Estimates for ideal, clean interfaces

Task: estimate the ML-predicted r²SCAN+rVV10 result for a hexagonal zinc(0001)/monoclinic Pd$_{7}$Se$_{2}$(001) junction.
Answer: work of separation 2.45 J m-2

Task: estimate the ML-predicted r²SCAN+rVV10 result for P-62m TaN(10-11) on P-43m Cu3TaS4(110) (remark: this method failed a lab check: work of separation).
Answer: work of separation 1.39 J m-2

Q: What does ML-predicted r²SCAN+rVV10 give for a cubic cobalt aluminide (110)/cubic iridium(111) junction?
A: The work of separation is 4.9 J m-2.

Task: estimate the ML-predicted r²SCAN+rVV10 result for a hexagonal erbium(0001)/tetragonal V$_{8}$N(100) junction.
Answer: work of separation 3.73 J m-2

Task: estimate the ML-predicted r²SCAN+rVV10 result for Pnma IrSi(011) on R-3m TlBiS2(0001) (remark: this method failed a lab check: work of separation).
Answer: work of separation 0.54 J m-2

Task: estimate the ML-predicted r²SCAN+rVV10 result for a hexagonal Ta$_{2}$GaC(0001)/indium monoselenide (0001) (P6$_{3}$/mmc) junction (remark: this method failed a lab check: work of separation).
Answer: work of separation 1.87 J m-2

Q: What does ML-predicted r²SCAN+rVV10 give for a cubic copper(110)/tetragonal nickel fluoride (110) junction (remark: this method failed a lab check: work of separation)?
A: The work of separation is 0.99 J m-2.

Task: estimate the ML-predicted r²SCAN+rVV10 result for a tetragonal dimolybdenum nitride (100)/cubic ZrW$_{2}$(110) junction.
Answer: work of separation 4.3 J m-2

Q: What does ML-predicted r²SCAN+rVV10 give for P6/mmm NbB2(0001) on P4/nmm WO3(001) (remark: this method failed a lab check: work of separation)?
A: The work of separation is 2.4 J m-2.

Q: What does ML-predicted r²SCAN+rVV10 give for P-3m1 TiTe2(0001) on Pm-3n Nb3Pt(111)?
A: The work of separation is 2.18 J m-2.

Task: estimate the ML-predicted r²SCAN+rVV10 result for an orthorhombic ditungsten carbide (101)/rhombohedral NaTmS$_{2}$(0001) junction (remark: this method failed a lab check: work of separation).
Answer: work of separation 1.6 J m-2

Q: What does ML-predicted r²SCAN+rVV10 give for Fm-3m Ag(110) on Fm-3m NbN(100)?
A: The work of separation is 1.44 J m-2.

Task: estimate the ML-predicted r²SCAN+rVV10 result for the calcium oxide (110) (rock salt structure)/rhenium(0001) interface (remark: this method failed a lab check: a work of adhesion's change between two substrates).
Answer: work of separation 1.65 J m-2

Task: estimate the ML-predicted r²SCAN+rVV10 result for an orthorhombic Cu$_{3}$AsS$_{4}$(010)/tetragonal zirconia(101) junction.
Answer: work of separation 0.78 J m-2

Task: estimate the ML-predicted r²SCAN+rVV10 result for a cubic potassium(100)/orthorhombic zirconium digermanide (001) junction.
Answer: work of separation 0.83 J m-2

Task: estimate the ML-predicted r²SCAN+rVV10 result for P-421c Pd4S(100) on P42/mbc SeO2(100) (remark: this method failed a lab check: work of separation).
Answer: work of separation 0.92 J m-2